Learned estimates of DFT results for real and hypothetical materials:

interface between Pb(111) and NiSi(011); ML-r2SCAN+rVV10; interlayer distance at the interface: 2.03 angstrom